Surrogate-model predictions

| crystal | symmetry | case | theory | remark | result |
|---|---|---|---|---|---|
| β-Si3N4 | - | B on Si's site next to Li on Si's site | estimated HSE06 | shallow levels aren't counted | ε(-1/-2) referenced to the valence band edge 1.72 eV |
| C | Fd-3m | Co migration by the interstitial mechanism, diamond-cubic, charge +3 | ML-HSE06 | - | long-range migration barrier 2.01 eV |
| CuAu-I ordered InGaAs2 | P-4m2 | Mg substituting for Ga adjacent to a single Be interstitial, an ordered alloy | surrogate HSE06 | - | equilibrium binding energy at the valence band's top 0.83 eV |
| HfSiO4 | I41/amd | vacancy-mediated I_O (V_O partner) [-1], zircon-type | ML-r2SCAN | - | energy barrier for diffusion (excluding formation) 4.63 eV |
| monoclinic HfO2 | - | B_Hf-C_i complex | ML-estimated HSE06 | - | neutral binding energy 5.11 eV |
| ZnO | P63mc | vacancy-mediated Mn diffusion, wurtzite, on Zn's site, paired with a vacancy of Zn, charge 0 | surrogate HSE06 | - | migration barrier 1.36 eV |
| monoclinic ZrO2 | - | Sb_Zr-V_O complex | ML-estimated HSE06 | - | binding energy for E_F pinned at the host's own trapped hole's level -0.11 eV |
| zinc-blende GaSb | F-43m | Sb at a site normally held by Ga next to a single Ge atom replacing Ga | ML-estimated HSE06 | shallow levels aren't counted | (+3/+2) level measured from the valence band maximum 0.14 eV |
| silicon | - | F interstitial paired with interstitial Na | ML-predicted HSE06 | - | energy released by the reaction F_i(-1) + Na_i(+1) → F_i–Na_i(0) 0.82 eV |
| wurtzite AlN | - | 1NN complex of one Cr atom in an interstitial position with La substituting for Al | ML-estimated HSE06 | shallow levels aren't counted | +3/+2 thermodynamic level (from VBM) 0.58 eV |
| bixbyite Y2O3 | - | Cl at a site normally held by O as a nearest neighbour of interstitial Co | estimated HSE06 | - | binding energy (positive if they attract) (Cl_O(+1) + Co_i(+1) → Cl_O–Co_i(+2)) -0.12 eV |
| 3C-SiC | - | interstitial Cu beside a Br_C substitution | surrogate HSE06 | shallow levels aren't counted | +4/+2 charge-state transition energy above the VBM 0.59 eV |
| rutile GeO2 | P42/mnm | 1NN complex of a vacancy on the Ge sublattice with an interstitial Ni atom | estimated HSE06 | - | energy released by the reaction v_Ge(-3) + Ni_i(+1) → v_Ge–Ni_i(-2) 4.84 eV |
| bixbyite In2O3 | - | extra, interstitial fluorine atom beside a carbon interstitial | estimated HSE06 | shallow levels aren't counted | thermodynamic charge transition level (+2/+1) from the valence band 1.65 eV |
| alpha-Al2O3 | R-3c | 1NN complex of interstitial F with substitutional C on the O site | ML-estimated HSE06 | - | binding energy (positive if they attract) (between neutral defects) 3.21 eV |
| zinc-blende SiGe | F-43m | interstitial Fe next to interstitial Li, an ordered alloy | ML-estimated HSE06 | - | pair binding energy for a Fermi level at mid-gap 0.19 eV |
| zinc-blende GaAs | F-43m | interstitial Ni atom with S substituting for As as its nearest neighbour | ML-estimated HSE06 | - | charge-conserving binding energy for S_As(+1) + Ni_i(0) → S_As–Ni_i(+1) 0.09 eV |
| hexagonal La2O3 | P-3m1 | extra O atom between lattice sites immediately neighbouring C on the O sublattice | ML-estimated HSE06 | - | binding energy (positive if they attract) (between neutral defects) 3.71 eV |
| wurtzite GaN | - | I_N substitution next to manganese on the gallium site | surrogate HSE06 | shallow levels aren't counted | energy of the +2/+1 transition above the valence band top 0.87 eV |
| wurtzite BeO | - | P_Be substitution paired with a Na_i interstitial | surrogate HSE06 | shallow levels aren't counted | depth of the +4/+2 level below the CBM 7.08 eV |
| rutile SnO2 | - | nearest-neighbor pair of a Li interstitial and a Ga atom occupying a Sn site | estimated HSE06 | - | charge-conserving binding energy for Ga_Sn(-1) + Li_i(+1) → Ga_Sn–Li_i(0) 0.72 eV |
| zircon, ZrSiO4 | - | Zn on Zr's site next to Zr on O's site | estimated HSE06 | - | fixed-charge binding energy for Zn_Zr(-2) + Zr_O(+1) → Zn_Zr–Zr_O(-1) 2.21 eV |
| orthorhombic Si2N2O | - | C interstitial and Be occupying one Si site side by side | ML-HSE06 | - | pair binding energy for a Fermi level at mid-gap 1.92 eV |
| Y3Al5O12 | Ia-3d | vacancy-mediated C_O (V_O partner) in charge state -2, garnet | ML-predicted r2SCAN | - | migration energy 3.45 eV |
| bulk 2H-MoS2 | - | Cl in place of one S atom next to a Ge_Mo substitution | ML-estimated HSE06 | shallow levels aren't counted | E(0/-1) − E_VBM 0.25 eV |
| cubic BAs | F-43m | interstitial Cu next to interstitial Ni | surrogate HSE06 | - | binding energy (positive if they attract) (Cu_i(-1) + Ni_i(0) → Cu_i–Ni_i(-1)) 0.41 eV |
| hexagonal BN | - | aluminum replacing a boron atom paired with an extra, interstitial chromium atom | ML-estimated HSE06 | - | defect-pair binding energy for Al_B(0) + Cr_i(-1) → Al_B–Cr_i(-1) 2.57 eV |
| bixbyite Sc2O3 | - | interstitial H next to Co at an interstitial site | ML-HSE06 | shallow levels aren't counted | transition level above valence band (-1/-2) 5.56 eV |
| Ge | - | mobile interstitial Hf [+1], diamond-cubic | ML-r2SCAN | - | activation energy for migration 2 eV |
| zinc-blende ZnSe | - | Nb on Zn moving with a neighbouring V_Zn with charge +1 | ML-estimated HSE06 | - | migration barrier 1.74 eV |
| zinc-blende ZnS | - | S occupying one Zn site directly beside one Ni atom in place of a host Zn atom | surrogate HSE06 | shallow levels aren't counted | transition level for -2/-3 relative to the VBM 2.96 eV |
| α-quartz SiO2 | - | Sn replacing a Si atom next to Y replacing a Si atom | ML-predicted HSE06 | - | fixed-charge binding energy for Sn_Si(0) + Y_Si(+1) → Sn_Si–Y_Si(+1) 0.48 eV |